Cd1 F6 Pt1 in P-31c by ML-r²SCAN+U => electron effective mass 3.1 electron masses
B1 Cd2 Cu1 S4 in I-4 by ML-r²SCAN+rVV10 => electron effective mass 0.226 electron masses
monoclinic CsH2PO4 in P2_1/m by ML-DFT-r2SCAN => electron effective mass 0.47 electron masses
C1 O6 Pb4 in Cc by ML-DFT-r2SCAN => electron effective mass 0.77 electron masses
Ba1 Cr1 F5 in R3m by ML-DFT-r2SCAN => electron effective mass 4.2 electron masses
Co2 Ga1 O7 Sr2 Y1 in Ima2 by ML-r²SCAN+U => electron effective mass 0.60 electron masses
H20C24IN8Cl3O8 in P-1 by ML-HSE06 with spin-orbit coupling where it matters, over all directions => electron effective mass 9.4 electron masses
Br1 F1 N2 Ti2 in P4/nmm by ML-r²SCAN+rVV10 => electron effective mass 0.46 electron masses
Ba1 Fe4 Mn2 O12 in I4/m by ML-r²SCAN+U => electron effective mass 4.0 electron masses
Cu1 Fe2 Ge1 O6 Y1 in P-1 by ML-r²SCAN+U => electron effective mass 0.65 electron masses
Cu1 Se4 Sr1 Ta1 in P2_1/m by ML-r²SCAN+rVV10 => electron effective mass 1.26 electron masses
Mg1 Mn1 O6 Pr2 in P2_1/c by ML-r²SCAN+U => electron effective mass 2.35 electron masses